Estimated by a model fitted to DFT

CuAl(001)/YB₄(100) stack by ML-estimated r²SCAN+rVV10 => work per unit area to separate the interface into two free surfaces 2.6 J m⁻²